formula	space group	theory	remark	result
In0.66Sn0.18Ga0.16O1.59 glass	-	ML-r2SCAN+rVV10	a learned potential made the glass	formation energy -1.81 eV/atom
TiCr2SiF12	Pm	ML-hybrid DFT (HSE06)	-	predicted band gap 3.12 eV
AgSbO2(OH)2	P21	ML-hybrid DFT (HSE06)	-	predicted band gap 2.08 eV
Sr2Li3Ti6Bi3O20	Pmc21	ML-DFT (r2SCAN)	-	formation energy -2.80 eV per atom
TiZn3 on ZnSe(110)	-	ML-r2SCAN with HSE06 band edges	this method failed a lab check	electron barrier 0.80 eV
In3Co5O12	I-43m	ML-DFT (r2SCAN)	-	shear modulus 72 GPa
Th3Te2AsBrO12	P-1	ML-r2SCAN+rVV10	-	hole mass 4.7 m_e
NaH2PO4·H2O (010)	Pna21	ML-DFT (r2SCAN)	-	surface energy 0.32 J/m²
Ir3Pd on top of ZrO2	-	ML-DFT (r2SCAN)	a learned potential made the glass; this method failed a lab check	effective work function 4.80 eV
Ca4Zr6Cu2RuC7	C2/m	ML-DFT (r2SCAN)	-	predicted band gap 0.00 eV
CuAsTe	Pnma	ML-DFT (PBEsol)	-	bulk modulus 61 GPa
Sr0.5Ca0.5Zr0.75Sn0.25O3/LaScO3 on LaScO3(001)	-	an ML model of a dielectric-dependent hybrid+SOC	this method failed a lab check	hole barrier from the first layer into the second -0.65 eV
Sn0.47In0.33Zn0.2O1.64 glass	-	ML-r2SCAN+rVV10	a learned potential made the glass	formation energy -1.73 eV/atom
HfxTi1−xO2 (x = 0.6)/3C-SiC	-	ML-r2SCAN with hybrid band edges	a learned potential made the glass; this method failed a lab check	electron barrier 1.43 eV
Rb2AlPu3O12	R-3m	ML-DFT (r2SCAN)	-	mean electron effective mass 4.4 electron masses
SrNi2Ge2 (110)	I4/mmm	ML-DFT (r2SCAN)	-	surface energy 0.99 J/m²
Pb (001)/Hf-ended SrHfO3 (010) (orthorhombic perovskite structure) stack	-	ML-r2SCAN+rVV10 with HSE06 band edges	-	electron barrier 2.48 eV
C17H17ClN2O	P-1	ML-r2SCAN+rVV10	-	formation energy -0.10 eV per atom
Ga0.69Zn0.31O1.345 glass	-	ML-DFT (r2SCAN)	a learned potential made the glass	static dielectric constant 11.6
Ba2AgSbTe	P63/mmc	ML-r2SCAN+rVV10	-	formation energy -1.36 eV per atom
rock-salt LiF (100)/monoclinic HfSe3 (001) junction	-	ML-r2SCAN+rVV10 with HSE06 band edges	-	valence offset (film less substrate) -3.70 eV
ZnTi5Rh6	Immm	ML-DFT (r2SCAN)	-	formation energy -0.79 eV per atom
Sr3Ca9Ti4Bi2	Immm	ML-DFT (r2SCAN)	-	plasma frequency 1.25 eV
CuS contact to AlGaN2 (000-1)	-	ML-r2SCAN with HSE06 band edges	this method failed a lab check	electron barrier 2.93 eV